Estimated by a model fitted to DFT

Compound, Functional, Remark, W_sep [J/m^2]
P63mc CdBr2(0001) [4H polytype] on R-3 MgPSe3(0001), ML-r2SCAN+rVV10, -, 0.18
I4/mcm Zr2Ni(211) on I41/amd Sn(110), ML-r2SCAN+rVV10, -, 2.72
Cu3Au(111)/TiSi2(001) (C49 structure) interface, ML-r2SCAN+rVV10, "this method has passed no lab check, and failed one on pairs that react", 2.82
hexagonal Nb3S4(10-10) on top of cubic Pt(100), ML-r2SCAN+rVV10, -, 2.66
tetragonal V3B2(110) on top of cubic LuMg(111), ML-r2SCAN+rVV10, -, 3.35
tetragonal Ti5Te4(100) on top of hexagonal Sr(10-10), ML-r2SCAN+rVV10, -, 0.94
tetragonal TaO2(110) on top of tetragonal Ba2HfS4(001), ML-r2SCAN+rVV10, this method failed a lab check: work of separation, 1.07
Ba(110)/GaN(10−10) (wurtzite structure) interface, ML-r2SCAN+rVV10, this method failed its lab check, 1.7
cubic CdTe(110) on top of orthorhombic BiInO3(100), ML-r2SCAN+rVV10, -, 0.49
cubic ScNiSb(110) on top of hexagonal SrCuAs(10-10), ML-r2SCAN+rVV10, -, 1.37
Cu3Au(111)/SrO-terminated SrTiO3(001) (cubic perovskite structure) interface, ML-r2SCAN+rVV10, this method failed a lab check: a work of adhesion's change between two substrates, 0.82
cubic LaMg(100) on top of cubic LaTe(100), ML-r2SCAN+rVV10, -, 1.05